To the reader: each result here is what a machine-learned model estimates the named functional would give, not a calculation or measurement. Some random noise has been added.

For a system consisting of the Au interstitial sitting between the HfGe2 film and the Si(110) surface (remark: an idealized interface), the ML-r2SCAN segregation energy per atom (most stable interface position minus a position inside the semiconductor) is about -2.28 eV.
The short answer is that the ML-r2SCAN interface segregation energy (referenced to the dopant inside the semiconductor, negative if the best interface site attracts it) for interstitial Zn at the interface of Cu3Se2 on Si(110) (remark: an idealized interface) is -3.08 eV.
[ML-r2SCAN] The dopant segregation energy for an interface between V2C (relaxed from COD 1533881) and Si(001) containing N substituting for Si (remark: an idealized interface) is -2.5 eV.
With ML-r2SCAN, the dopant segregation energy for substitutional Se at the boundary between Ge(110) and a film of V (remark: an idealized interface) is about -2.87 eV.
In the ML-r2SCAN description of the P_Si substitutional defect sitting between the La film and the SiGe(110) surface (remark: an idealized interface), the segregation energy (dopant energy at the best interface site minus that inside the semiconductor) is -1.9 eV.
The interfacial dopant segregation energy obtained with ML-r2SCAN for an extra B atom between lattice sites at the interface between amorphous Sc0.9Hf0.1O1.55 and Si(001) (remark: an idealized interface; a learned potential made the glass) is about -2.97 eV.
With ML-r2SCAN, the segregation energy (energy change on moving the dopant from inside the semiconductor to its most stable interface site) for a single Mn interstitial at the interface between LaSe and SiGe(001) (remark: an idealized interface) is -0.6 eV.
Checked the ML-r2SCAN interface segregation energy (lowest-energy interface site minus semiconductor bulk site) for a single B atom replacing Si where Ir2Si (Co2Si type) meets Si(110) (remark: an idealized interface) and got 0.0 eV.
Here the bulk-to-interface segregation energy for the PtGe2 (CaCl2 type)/Ge(111) heterointerface hosting the Sn-on-Ge substitution (remark: an idealized interface) is given by ML-r2SCAN as -0.2 eV.
With exchange and correlation described by ML-r2SCAN, the segregation energy per dopant atom for B substituting for Ge where HfSi meets Ge(110) (remark: an idealized interface) is -1.0 eV.
The ML-r2SCAN number for the interfacial segregation energy of Pd at an interstitial site at the interface that Ge(001) forms with amorphous Sc0.9Si0.1O1.55 (remark: an idealized interface; a learned potential made the glass) is -0.3 eV.
